crystal; functional; remark; per-atom formation energy [eV/atom]
Fe58Co33B9 glass; ML-DFT (r2SCAN); a learned potential made the glass; 0.05
(Bi2O3)0.9(Nb2O5)0.1 glass; ML-r²SCAN+rVV10; a learned potential made the glass; -1.51
(SnO2)0.55(ZnO)0.24(GeO2)0.21 glass; ML-r²SCAN+rVV10; a learned potential made the glass; -1.70
(Al2O3)0.553(La2O3)0.202(TiO2)0.246 glass; ML-r²SCAN+rVV10; a learned potential made the glass; -3.39
amorphous Ge72Cu16In12 oxide; ML-r²SCAN+rVV10; a learned potential made the glass; -1.67
Ga51Hf8B41 glass; ML-DFT (r2SCAN); a learned potential made the glass; 0.03
Si77N23 glass (at.%, 2.558 g/cc); ML-r²SCAN+rVV10; a learned potential made the glass; -0.20
Ag39Te41Se20 glass; ML-r²SCAN+rVV10; a learned potential made the glass; 0.01
Si0.46Zr0.24Al0.19B0.11O1.023N0.551 glass; ML-r²SCAN+rVV10; a learned potential made the glass; -2.40
amorphous La64Hf24Mg12 oxide; ML-r²SCAN+rVV10; a learned potential made the glass; -3.64
Si90C5O5 glass (2.470 g/cc); ML-r²SCAN+rVV10; a learned potential made the glass; 0.06
Ge25As53Te22 glass; ML-r²SCAN+rVV10; a learned potential made the glass; 0.09
amorphous Nb50Al37Ta13 oxide; ML-r²SCAN+rVV10; a learned potential made the glass; -2.98
amorphous Si58B24Ba18 oxynitride with 21% N; ML-r²SCAN+rVV10; a learned potential made the glass; -2.54
B0.48Si0.43Mg0.09O1.235N0.29 glass; ML-r²SCAN+rVV10; a learned potential made the glass; -2.37
amorphous Hf57Al31Zr12 oxide; ML-r²SCAN+rVV10; a learned potential made the glass; -3.58
Ge62Sb28Se10 glass; ML-r²SCAN+rVV10; a learned potential made the glass; 0.12
amorphous Nb66S34; ML-r²SCAN+rVV10; a learned potential made the glass; -0.66
Si74C26 glass (at.%, 2.230 g/cc); ML-r²SCAN+rVV10; a learned potential made the glass; 0.34
Al5Si21Se27S47 glass; ML-r²SCAN+rVV10; a learned potential made the glass; -0.47
amorphous Sb37Si21Te42; ML-r²SCAN+rVV10; a learned potential made the glass; 0.07
amorphous Ga66In24Sn10 oxide; ML-r²SCAN+rVV10; a learned potential made the glass; -1.92
Si0.59B0.41O0.65N0.763 glass; ML-r²SCAN+rVV10; a learned potential made the glass; -1.73
Fe69B16S15 glass; ML-DFT (r2SCAN); a learned potential made the glass; -0.08